Approximate values: calculated results with some random noise added.

Approximate r²SCAN+rVV10 with HSE06 band edges puts the electron barrier from the lower sheet into the upper for CaI2/SnS2 bilayer at about 2.1 eV.
The value we adopt for the approximate DFT-HSE06 transition level above valence band (-1/-2) of a Na-on-Ca substitution complexed with a La-on-Ca substitution in α-CaF2 (remark: the host may rearrange around La_Ca–Na_Ca(-2)) is about 9.26 eV.
The value we adopt for the approximate DFT-HSE06 segregation energy (from the interior of AlAs) of Be in place of Al or Ga at the interface of AlAs on GaAs(001) (1.56×10¹⁴ per cm²) is -0.4 eV.
If approximate DFT-HSE06 is used for Mn_{i} diffusion in rhombohedral LaAlO3 (neutral charge state, unpaired electrons: 1), the resulting migration barrier (along [1 2 -1]) is 2.1 eV.
Note that the approximate DFT-HSE06 transition level below conduction band (0/-1) for P on a lattice site complexed with C on a lattice site in c-Si is 0.78 eV.
